Surrogate-model predictions

Compound  Space group  Case  Functional  Result
cubic diamond (C)  -  O_C-F_i complex  ML-predicted hybrid DFT (HSE06)  binding energy of the complex (energy cost of separating the pair) for O_C^+1 + F_i^-1 -> (O_C-F_i)^0 3.76 eV
ZnTe  -  Y_Zn-Y_Zn complex  surrogate hybrid DFT (HSE06)  binding energy of the complex (energy cost of separating the pair) for Y_Zn^-1 + Y_Zn^+1 -> (Y_Zn-Y_Zn)^0 0.49 eV
h-BN  P63/mmc  Cl on N's site next to Mg on B's site  estimated hybrid DFT (HSE06)  binding energy of the complex (energy cost of separating the pair) for Cl_N^+2 + Mg_B^-1 -> (Cl_N-Mg_B)^+1 3.71 eV
monoclinic ZrO2  P21/c  Ag_Zr-Ta_Zr complex  ML-estimated hybrid DFT (HSE06)  binding energy of the complex (energy cost of separating the pair) for Ag_Zr^+1 + Ta_Zr^+1 -> (Ag_Zr-Ta_Zr)^+2 -0.02 eV